melt-quenched amorphous Y₀.₅₅Zr₀.₄₅O₁.₀₈₉N₀.₄₂₄ | ML-r²SCAN (remark: a learned potential made the glass) | zero-frequency dielectric constant: 23
melt-quenched amorphous Al₀.₅₄Sc₀.₂₇Si₀.₁₉O₀.₆₆₉N₀.₆₁₇ | ML-r²SCAN (remark: a learned potential made the glass) | zero-frequency dielectric constant: 12
amorphous Te51Ga31Sn18 oxide | ML-r²SCAN (remark: a learned potential made the glass) | zero-frequency dielectric constant: 15
melt-quenched amorphous 37.6Nb₂O₅-33.3Al₂O₃-29.1TeO₂ (mol%) | ML-r²SCAN (remark: a learned potential made the glass) | zero-frequency dielectric constant: 15
melt-quenched amorphous 71SiO₂-19HfO₂-10ZrO₂ (mol%) | ML-r²SCAN (remark: a learned potential made the glass) | zero-frequency dielectric constant: 6.3
melt-quenched amorphous 45HfO₂-35PbO-10ZrO₂-10SiO₂ (mol%) | ML-r²SCAN (remark: a learned potential made the glass) | zero-frequency dielectric constant: 19
melt-quenched amorphous 90Nb₂O₅-10La₂O₃ (mol%) | ML-r²SCAN (remark: a learned potential made the glass) | zero-frequency dielectric constant: 24
amorphous Hf54Zn25Co21 oxide | ML-r²SCAN (remark: a learned potential made the glass) | zero-frequency dielectric constant: 18
melt-quenched amorphous Ge₅₅Se₂₉Te₁₆ | ML-r²SCAN (remark: a learned potential made the glass) | zero-frequency dielectric constant: 25
melt-quenched amorphous 80.9SiO₂-9.3Nb₂O₅-9.8HfO₂ (mol%) | ML-r²SCAN (remark: a learned potential made the glass) | zero-frequency dielectric constant: 5.8
amorphous W0.81Ca0.19O2.35N0.18 | ML-r²SCAN (remark: a learned potential made the glass) | zero-frequency dielectric constant: 11
melt-quenched amorphous 48.1P₂O₅-51.9HfO₂ (mol%) | ML-r²SCAN (remark: a learned potential made the glass) | zero-frequency dielectric constant: 7.1
amorphous Si79P8K7Mg6 oxide | ML-r²SCAN (remark: a learned potential made the glass) | zero-frequency dielectric constant: 4.5
amorphous Zn53P19W16Ga12 oxide | ML-r²SCAN (remark: a learned potential made the glass) | zero-frequency dielectric constant: 10
melt-quenched amorphous 67ZnO-33SiO₂ (mol%) | ML-r²SCAN (remark: a learned potential made the glass) | zero-frequency dielectric constant: 9
amorphous Si67B22Na11 oxide | ML-r²SCAN (remark: a learned potential made the glass) | zero-frequency dielectric constant: 4.3
amorphous H51Co22N21C6 at 2.335 g/cm³ | ML-r²SCAN (remark: a learned potential made the glass) | zero-frequency dielectric constant: 10
melt-quenched amorphous 42.2In₂O₃-32.6WO₃-19.3SiO₂-5.9Ta₂O₅ (mol%) | ML-r²SCAN (remark: a learned potential made the glass) | zero-frequency dielectric constant: 14
melt-quenched amorphous Si₀.₅₇Al₀.₃₇La₀.₀₆O₀.₆₆₃N₀.₇₄₈ | ML-r²SCAN (remark: a learned potential made the glass) | zero-frequency dielectric constant: 9
amorphous Na48As27Ga25 oxide | ML-r²SCAN (remark: a learned potential made the glass) | zero-frequency dielectric constant: 8
amorphous Zn53In24Ge23 oxide | ML-r²SCAN (remark: a learned potential made the glass) | zero-frequency dielectric constant: 13
amorphous Y77Zr12Ti11 oxide | ML-r²SCAN (remark: a learned potential made the glass) | zero-frequency dielectric constant: 20
melt-quenched amorphous 56.5ZrO₂-38.7TiO₂-4.7Al₂O₃ (mol%) | ML-r²SCAN (remark: a learned potential made the glass) | zero-frequency dielectric constant: 24
melt-quenched amorphous 50Y₂O₃-42.3Ta₂O₅-7.7TiO₂ (mol%) | ML-r²SCAN (remark: a learned potential made the glass) | zero-frequency dielectric constant: 20
amorphous Ga42In31Zn20Y7 oxide | ML-r²SCAN (remark: a learned potential made the glass) | zero-frequency dielectric constant: 14
amorphous Si48Ir45Sr7 oxynitride with 41% N | ML-r²SCAN (remark: a learned potential made the glass) | zero-frequency dielectric constant: 12
amorphous La79Sc21 oxide | ML-r²SCAN (remark: a learned potential made the glass) | zero-frequency dielectric constant: 26
melt-quenched amorphous 32.5La₂O₃-55.6SiO₂-11.9GeO₂ (mol%) | ML-r²SCAN (remark: a learned potential made the glass) | zero-frequency dielectric constant: 14
amorphous Si57Al35Sr8 oxynitride with 76% N | ML-r²SCAN (remark: a learned potential made the glass) | zero-frequency dielectric constant: 9
amorphous Ti91La9 oxide | ML-r²SCAN (remark: a learned potential made the glass) | zero-frequency dielectric constant: 32
amorphous Al62La28Zr10 oxide | ML-r²SCAN (remark: a learned potential made the glass) | zero-frequency dielectric constant: 15
amorphous Al48Hf34La18 oxide | ML-r²SCAN (remark: a learned potential made the glass) | zero-frequency dielectric constant: 15